NbSe3 (001)/CuAlTe2 (110) interface / ML-r2SCAN+rVV10 (remark: this method failed a lab check) / interfacial work of separation 0.34 J/m2
I41/amd ThCl4(101) on Pbcm CaNb2O4(011) / ML-r2SCAN+rVV10 (remark: this method failed a lab check) / interfacial work of separation 0.90 J/m2
ZnO (10-10)/NaScO2 (10-14) interface / ML-r2SCAN+rVV10 (remark: this method failed a lab check) / interfacial work of separation 1.24 J/m2
P63mc BeO(11-20) on Fddd Sc2S3(001) / ML-r2SCAN+rVV10 (remark: this method failed a lab check) / interfacial work of separation 0.63 J/m2
P6/mmm YSi2(11-20) on Pmmn Ag3Sn(100) / ML-r2SCAN+rVV10 (remark: this method failed a lab check) / interfacial work of separation 1.37 J/m2
AgInSe2 (110)/BeSiN2 (010) interface / ML-r2SCAN+rVV10 (remark: this method failed a lab check) / interfacial work of separation 0.85 J/m2
ScPt (110)/SnTe (110) interface / ML-r2SCAN+rVV10 (remark: this method failed a lab check) / interfacial work of separation 1.44 J/m2
P63/mmc Er(10-10) on Cmce Ba5Sb4(001) / ML-r2SCAN+rVV10 (remark: this method failed a lab check) / interfacial work of separation 1.19 J/m2
YZn (110)/YSi (010) interface / ML-r2SCAN+rVV10 (remark: this method failed a lab check) / interfacial work of separation 1.88 J/m2
CoSn (0001)/BAs (111)B interface, lattice match 2 / ML-r2SCAN+rVV10 (remark: this method failed a lab check) / interfacial work of separation 2.82 J/m2
GeS (001)/GaSb (111)A interface / ML-r2SCAN+rVV10 (remark: this method failed a lab check) / interfacial work of separation 0.55 J/m2
hexagonal C (0001)/SrNbO3 (010) interface / ML-r2SCAN+rVV10 (remark: this method failed a lab check) / interfacial work of separation 1.01 J/m2